Machine-learning estimates, not calculations

| Compound | Functional | Remark | Work of separation [J/m^2] |
|---|---|---|---|
| cubic Yb(111)/rhombohedral CuAlO2(01-12) junction | estimated r²SCAN+rVV10 | this method failed a lab check: work of separation | 1.21 |